Learned estimates of DFT results for possibly hypothetical materials (not calculations).

Compound  Space group  Method  Plasma energy [eV]
Y4Ti2Al14In7Ni3  P1, no. 1  ML-r²SCAN  2.6
Ta3Rh4Cu  P4/mmm, no. 123  ML-r²SCAN  5.0
TiFeSn  Pnma  ML-r²SCAN  1.9
Er4Ni2InGe4  C2/m  ML-r²SCAN  2.5
RhPt12In3  P4/mmm  ML-r²SCAN  3.7
Hf3Sc2Pt3Au  Cmm2  ML-r²SCAN  2.9
SrCa3NbAlW3  Cm, no. 8  ML-r²SCAN  2.5
Ti4Al4Ag7Au  P-3m1  ML-r²SCAN  2.8
DyV6Sn6  P6/mmm, no. 191  ML-r²SCAN  2.0
Zr3As  P42/n, no. 86  ML-r2SCAN+rVV10  1.4
KHf2BTe2  P-3m1, no. 164  ML-r²SCAN  2.4
YPt7Ge2  I4/mmm, no. 139  ML-r²SCAN  4.2